{"compound": "barium nickel oxide BaNiO2", "space_group": "No. 166", "method": "ML-r2SCAN+U", "shear modulus [GPa]": 30.7}
{"compound": "iron aluminum selenide FeAl2Se4", "space_group": "No. 164", "system": "(0001) slab", "method": "ML-r2SCAN+rVV10", "ionization energy [eV]": 4.24}
{"compound": "Bi2Te3(0001) with a Ni5Ge3(001) overlayer", "method": "ML-r2SCAN+rVV10 with HSE06 band edges", "remark": "this method failed a lab check", "electron barrier [eV]": -0.58}
{"compound": "β-Al1.25In0.25Ga0.5O3–β-(Al0.125Ga0.875)2O3 heterointerface, coherently strained to (001)-oriented β-Al0.5In0.25Ga1.25O3", "method": "an ML model of a dielectric-dependent hybrid+SOC", "remark": "this method failed a lab check", "hole barrier from the first layer into the second [eV]": -0.23}
{"compound": "nickel titanium molybdenum oxide NiTiMoO6", "space_group": "No. 163", "method": "ML-r2SCAN+U", "bulk modulus [GPa]": 163}
{"compound": "interface between Cu(111) and Ti-ended 312 MAX-type Ti3SiC2(0001)", "method": "ML-r2SCAN+rVV10", "remark": "this method failed a lab check", "work of separation [J/m²]": 4.22}
{"compound": "ZnS0.1875Se0.75Te0.0625/In0.125Ga0.875As0.75Sb0.25 on GaAs(001)", "method": "ML-HSE06+SOC", "remark": "this method failed a lab check", "electron barrier from the first layer into the second [eV]": -0.20}
{"compound": "Bi6O8S", "space_group": "R-3", "system": "(01-12) surface, from the bulk band edges", "method": "ML-r2SCAN meta-GGA", "ionization energy [eV]": 4.90}
{"compound": "barium lanthanum osmium oxide BaLa2OsO7", "space_group": "No. 14", "method": "ML-r2SCAN meta-GGA", "hole mass [m_e]": 13.1}
{"compound": "yttrium hafnium tantalum germanide Y2HfTa2Ge4", "space_group": "No. 76", "system": "(001) slab", "method": "ML-RPBE", "adsorption energy of H by RPBE [eV]": -0.92}
{"compound": "Sr2SeZrO6", "space_group": "No. 65", "method": "ML-r2SCAN+U and HSE06", "static dielectric constant": 45.5}
{"compound": "amorphous Sr0.8Zr0.2O1.2 on monolayer WS2", "method": "ML-r2SCAN with hybrid band edges", "remark": "a learned potential made the glass; this method failed a lab check", "electron barrier [eV]": 3.06}